Rough figures, taken from calculations and perturbed at random

## monoclinic HfO2 (space group P21/c), Al on Hf's site next to interstitial F
approximate HSE results
remark: Al_Hf–F_i can rearrange into a lower defect; F_i can rearrange into a lower defect
complex binding energy for Al_{Hf}^{-} + F_{i}^{-} → (Al_{Hf}–F_{i})^{2-} (positive = bound): -0.05 eV

## 4H-silicon carbide, F replacing C neighboring C on the Si site
approximate HSE results
complex binding energy for neutral pair from neutral constituents (positive = bound): 2.38 eV

## monoclinic zirconia, Y replacing Zr neighboring Mg replacing Zr
approximate HSE results
remark: the host may rearrange around Mg_Zr–Y_Zr(+1); the host may rearrange around Mg_Zr(+1)
complex binding energy for Mg_{Zr}^{+} + Y_{Zr}^{0} → (Mg_{Zr}–Y_{Zr})^{+} (positive = bound): 0.95 eV